ML-r2SCAN meta-GGA gives the (10-11) surface of BiOF [R-3m] an energy of filled surface states above the top of the valence band of 0.178 eV.
ML-r2SCAN+U+rVV10 gives the (20-1) face of tin tetrafluoride [P21/c, no. 14] an energy of filled surface states above the top of the valence band of 0.403 eV.
ML-r2SCAN meta-GGA gives the (110) face of beta-NaFeO2-type lithium gallium sulfide an energy of filled surface states above the top of the valence band of 0.81 eV.
ML-r2SCAN meta-GGA predicts that the (10-10) face of BaBe4SnO7 [P63mc, no. 186] has an energy of filled surface states above the top of the valence band of 1.00 eV.